Machine-learning estimates, not calculations

[ML-estimated r2SCAN+rVV10] cubic TiW(100) [bcc (100)] deposited on half-Heusler YPtSb(100) (remark: this method failed a lab check: work of separation): work of separation = 2.83 J/m2
[ML-estimated r2SCAN+rVV10] Pm-3m Ti3InN(100) on P63/mmc Zr2InN(0001): work of separation = 3.76 J/m2
[ML-estimated r2SCAN+rVV10] Pm-3m RuAl(100) on P21/c Pt5Se4(001): work of separation = 2.83 J/m2
[ML-estimated r2SCAN+rVV10] cubic LaMg(110) deposited on orthorhombic Hf₃AlN(010): work of separation = 2.49 J/m2
[ML-estimated r2SCAN+rVV10] hexagonal Tb(0001) deposited on 6H SiC(0001)A (remark: this method failed a lab check: work of separation): work of separation = 4.62 J/m2
[ML-estimated r2SCAN+rVV10] R-3m PdCoO2(0001) on P4/mbm Hf3Ge2(110): work of separation = 5.4 J/m2
[ML-estimated r2SCAN+rVV10] monoclinic LaNbO₄(22-1) deposited on trigonal MgBr₂(0001): work of separation = 0.32 J/m2
[ML-estimated r2SCAN+rVV10] hexagonal TiB₂(10-12) deposited on tetragonal SnO₂(100) (remark: this method failed a lab check: work of separation): work of separation = 3.09 J/m2
[ML-estimated r2SCAN+rVV10] orthorhombic YSi(001) deposited on cubic CuCl(110) (remark: this method failed a lab check: work of separation): work of separation = 2.09 J/m2
[ML-estimated r2SCAN+rVV10] Im-3m Li(100) on Fm-3m Ir(111): work of separation = 3.39 J/m2
[ML-estimated r2SCAN+rVV10] tetragonal HfO₂(101) deposited on rhombohedral RbLaO₂(0001): work of separation = 0.32 J/m2
[ML-estimated r2SCAN+rVV10] cubic NbO(110) deposited on orthorhombic Sc₂S₃(001) (remark: this method failed a lab check: work of separation): work of separation = 1.59 J/m2
[ML-estimated r2SCAN+rVV10] Cmcm Fe3Al2Si4(001) on P63/mmc Sr(10-10): work of separation = 2.27 J/m2
[ML-estimated r2SCAN+rVV10] Sn(100) on LaAlO3(10−14) (rhombohedral perovskite structure) (remark: this method failed a lab check: a work of adhesion's change between two substrates): work of separation = 0.74 J/m2
[ML-estimated r2SCAN+rVV10] fluorite-type NiSi₂(110) deposited on tetragonal Cu₂ZnGeS₄(110) (remark: this method failed a lab check: work of separation): work of separation = 0.95 J/m2
[ML-estimated r2SCAN+rVV10] orthorhombic AuSn₄(001) deposited on rhombohedral CdCl₂(0001) (remark: this method failed a lab check: work of separation): work of separation = 0.23 J/m2
[ML-estimated r2SCAN+rVV10] B20 PdGa(110) deposited on orthorhombic Ca₂SiO₄(100) (remark: this method failed a lab check: work of separation): work of separation = 1.24 J/m2
[ML-estimated r2SCAN+rVV10] P63/mmc Cd(10-11) on Fm-3m Rh(100): work of separation = 3.53 J/m2
[ML-estimated r2SCAN+rVV10] TaN(10-11) (P-6m2) deposited on cubic RbI(100) (remark: this method failed a lab check: work of separation): work of separation = 0.54 J/m2
[ML-estimated r2SCAN+rVV10] Cmcm TaB(001) on Fm-3m Rh(111): work of separation = 5.25 J/m2
[ML-estimated r2SCAN+rVV10] R-3 Ba2BiSbO6(10-11) on Pm-3m CsAu(110): work of separation = 0.68 J/m2
[ML-estimated r2SCAN+rVV10] P6/mmm YCu5(10-10) on Pm-3m TmTl(100): work of separation = 2.86 J/m2
[ML-estimated r2SCAN+rVV10] Pm-3m LiTl(111) on Ibam SiSe2(010) (remark: this method failed a lab check: work of separation): work of separation = 0.51 J/m2
[ML-estimated r2SCAN+rVV10] C15 ZrW₂(110) deposited on cubic SiGe(110) (remark: this method failed a lab check: work of separation): work of separation = 4.39 J/m2
[ML-estimated r2SCAN+rVV10] cubic LuMg(110) deposited on tetragonal MnGa(001): work of separation = 3.02 J/m2
[ML-estimated r2SCAN+rVV10] trigonal IrGe₄(10-11) deposited on cubic HfRu(110): work of separation = 3.25 J/m2
[ML-estimated r2SCAN+rVV10] hexagonal ZnO(10-10) deposited on cubic RuSi(100): work of separation = 1.66 J/m2
[ML-estimated r2SCAN+rVV10] Cr(110) coating on Mo₂N(100) (anti-anatase structure) (remark: this method has passed no lab check, and failed one on pairs that react): work of separation = 3.94 J/m2
[ML-estimated r2SCAN+rVV10] rhombohedral MoS₂(0001) deposited on trigonal SrSb₂O₆(11-20): work of separation = 0.34 J/m2
[ML-estimated r2SCAN+rVV10] CsCl-type YbIn(110) deposited on hexagonal TlInS₂(10-12) (remark: this method failed a lab check: work of separation): work of separation = 1.33 J/m2
[ML-estimated r2SCAN+rVV10] Sr(111) coating on Nb₂O₅(100) (B-type pentoxide structure) (remark: this method failed a lab check: a work of adhesion's change between two substrates): work of separation = 1.99 J/m2
[ML-estimated r2SCAN+rVV10] cubic MgAg(110) deposited on fcc Ag(110): work of separation = 2.03 J/m2